Surrogate-model predictions

| Formula | Method | Remark | Work of separation [J/m²] |
|---|---|---|---|
| film of tetragonal NdOCl(001) on cubic TiCoSb(110) | estimated r2SCAN+rVV10 | - | 0.63 |
| film of cubic GaN(110) on cubic Mg2Ge(110) | estimated r2SCAN+rVV10 | - | 2.19 |
| Pm-3m TiRu(111) on Fd-3m Si(100) | estimated r2SCAN+rVV10 | this method failed a lab check: work of separation | 4.78 |
| film of cubic TiC(100) on SiO2(001) (I-42d) | estimated r2SCAN+rVV10 | this method failed a lab check: work of separation | 1.68 |
| film of cubic YB12(100) on cubic TiIr3(110) | estimated r2SCAN+rVV10 | - | 4.9 |
| film of trigonal Ti3O(0001) on cubic SrCl2(111) | estimated r2SCAN+rVV10 | this method failed a lab check: work of separation | 1.17 |
| film of cubic NiSi2(110) on monoclinic Ca3WO6(001) | estimated r2SCAN+rVV10 | this method failed a lab check: work of separation | 1.31 |
| film of tetragonal MgSiAs2(001) on tetragonal Cu2CdGeTe4(001) | estimated r2SCAN+rVV10 | - | 0.8 |